Estimated by a model fitted to DFT

According to ML-predicted r2SCAN+rVV10, Al (111) on a Ta2C (01−11) (anti-CdI2 structure) substrate (remark: this method has passed no lab check, and failed one on pairs that react) has a separation work of 3.03 J/m^2.
According to ML-predicted r2SCAN+rVV10, P63/mmc Ru(0001) on P63/mmc Nb2AlC(10-10) has an ideal work of separation (W_sep) of 3.11 J/m^2.
At the ML-predicted r2SCAN+rVV10 level, P63/mmc Os(10-10) on Pnma LaInO3(100) (remark: this method failed a lab check: work of separation) shows an ideal work of separation (W_sep) of 2.51 J/m^2.
At the ML-predicted r2SCAN+rVV10 level, the tetragonal LaCuOS (001)/defect chalcopyrite ZnAl2Te4 (100) interface shows an ideal work of separation (W_sep) of 0.48 J/m^2.
According to ML-predicted r2SCAN+rVV10, Fm-3m Rh(100) on P4/nmm WO3(001) (remark: this method failed a lab check: work of separation) has an ideal work of separation (W_sep) of 1.09 J/m^2.
According to ML-predicted r2SCAN+rVV10, the monoclinic Gd3BiO3 (100)/orthorhombic BaZnOS (010) interface has an ideal work of separation (W_sep) of 0.97 J/m^2.
According to ML-predicted r2SCAN+rVV10, I4/mmm ZrAl3(101) on Pn-3m Cu2O(110) (remark: this method failed a lab check: work of separation) has an ideal work of separation (W_sep) of 2.92 J/m^2.
According to ML-predicted r2SCAN+rVV10, R-3 MgPdF6(01-12) on P41212 TeO2(100) has an ideal work of separation (W_sep) of 0.36 J/m^2.